Values estimated by a neural network for possibly hypothetical materials:

ML-r²SCAN with HSE06 band edges run on LiBSe2 in I-42d, interstitial B, in the growth that favours it most (remark: further charges may be stable) finished: formation energy with Fermi level at valence band top (charge +2) = 1.78 eV
ML-r²SCAN with HSE06 band edges run on triclinic La4O12Zr3 in P1, native lanthanum interstitial, defect formation energy minimized over growth conditions (remark: further charges may be stable) finished: formation energy with Fermi level at valence band top (charge +2) = -3.70 eV
ML-r²SCAN+rVV10 with HSE06 band edges run on tetragonal AgGeInSe4 in I-4, osmium incorporated on the indium sublattice, defect formation energy minimized over growth conditions (remark: further charges may be stable) finished: formation energy with Fermi level at valence band top (charge +2) = 1.15 eV
ML-r²SCAN+rVV10 with HSE06 band edges run on orthorhombic O3Sb4Se3 in Pmc2_1, native oxygen interstitial, defect formation energy minimized over growth conditions (remark: further charges may be stable) finished: formation energy with Fermi level at valence band top (charge +2) = 0.54 eV